Rough figures, taken from calculations and perturbed at random

anatase titanium dioxide (space group I4_1/amd, No. 141), pair made of an oxygen monovacancy and a fluorine atom occupying an oxygen lattice site by approximate HSE -> binding energy of the complex for neutral pair from neutral constituents (> 0 is attractive) -0.43 eV